crystal & functional & remark & unrelaxed work of separation [J/m²] \\
\hline
crystalline Hf$_{3}$W on a ZrO$_{2}$ substrate, with 4.5 interfacial O atoms per nm² & ML-r²SCAN & a learned potential made the glass & 3.85 \\
crystalline PdRu on a HfSiO$_{4}$ substrate & ML-r²SCAN & a learned potential made the glass & 0.80 \\
Ru$_{3}$Lu on an Al$_{2}$O$_{3}$ substrate & ML-r²SCAN & a learned potential made the glass & 2.67 \\
Tl$_{3}$Cu on an Al$_{2}$O$_{3}$ substrate, with 7 interfacial O atoms per nm² & ML-r²SCAN & a learned potential made the glass & 2.08 \\
In$_{3}$Mn on a HfSiO$_{4}$ substrate & ML-r²SCAN & a learned potential made the glass & 0.27 \\
largely disordered HfPt on amorphous ZrO2 & ML-r²SCAN & a learned potential made the glass & 4.46 \\
BeTa on a ZrO$_{2}$ substrate & ML-r²SCAN & a learned potential made the glass & 3.55 \\
largely disordered CaCd on a HfO$_{2}$ substrate, with 2 interfacial O atoms per nm² & ML-r²SCAN & a learned potential made the glass & 3.10 \\
crystalline W$_{3}$HfN$_{4}$ on a ZrO$_{2}$ substrate, with 2 interfacial O atoms per nm² & ML-r²SCAN & a learned potential made the glass & 3.91 \\
ZrSn on an Al$_{2}$O$_{3}$ substrate & ML-r²SCAN & a learned potential made the glass & 1.13 \\
Hf3Zn on amorphous SiO2 & ML-r²SCAN & a learned potential made the glass & 2.38 \\
crystalline Al$_{3}$Sc on a ZrO$_{2}$ substrate & ML-r²SCAN & a learned potential made the glass & 2.57 \\
La3W on amorphous SiO2 & ML-r²SCAN & a learned potential made the glass & 2.62 \\
crystalline Ni$_{3}$Al on a SiO$_{2}$ substrate & ML-r²SCAN & a learned potential made the glass & 0.70 \\
largely disordered Sb3Nb on amorphous HfO2 & ML-r²SCAN & a learned potential made the glass & 0.52 \\
CoSc on an Al$_{2}$O$_{3}$ substrate & ML-r²SCAN & a learned potential made the glass & 3.27 \\
crystalline Sc$_{3}$Zr on a HfO$_{2}$ substrate & ML-r²SCAN & a learned potential made the glass & 4.42 \\
Ti3Lu on amorphous ZrO2 & ML-r²SCAN & a learned potential made the glass & 4.67 \\
Re$_{3}$Fe on a ZrO$_{2}$ substrate & ML-r²SCAN & a learned potential made the glass & 2.87 \\
Au$_{3}$Sc on an Al$_{2}$O$_{3}$ substrate & ML-r²SCAN & a learned potential made the glass & 1.72 \\
MgLa on an Al$_{2}$O$_{3}$ substrate & ML-r²SCAN & a learned potential made the glass & 2.51 \\
PtSi on amorphous HfO2 & ML-r²SCAN & a learned potential made the glass & 1.87 \\
crystalline Nb$_{3}$TiN$_{4}$ on a HfSiO$_{4}$ substrate & ML-r²SCAN & a learned potential made the glass & 1.07 \\
crystalline Mo$_{3}$NbN$_{4}$ on a ZrO$_{2}$ substrate, with 2 interfacial O atoms per nm² & ML-r²SCAN & a learned potential made the glass & 3.57 \\
TaSc on a HfO$_{2}$ substrate & ML-r²SCAN & a learned potential made the glass & 3.94 \\
NiTi on amorphous SiO2 & ML-r²SCAN & a learned potential made the glass & 2.22 \\
Ru$_{3}$Mo on a HfO$_{2}$ substrate & ML-r²SCAN & a learned potential made the glass & 2.21 \\
crystalline AlTc on a SiO$_{2}$ substrate & ML-r²SCAN & a learned potential made the glass & 1.13 \\
largely disordered TaY on an Al$_{2}$O$_{3}$ substrate, with 4.5 interfacial O atoms per nm² & ML-r²SCAN & a learned potential made the glass & 3.57 \\
crystalline Re$_{3}$Ti on a HfO$_{2}$ substrate & ML-r²SCAN & a learned potential made the glass & 3.17 \\
Cu3V on amorphous HfO2 & ML-r²SCAN & a learned potential made the glass & 1.53 \\
Al3Mg on amorphous HfO2 & ML-r²SCAN & a learned potential made the glass & 2.01 \\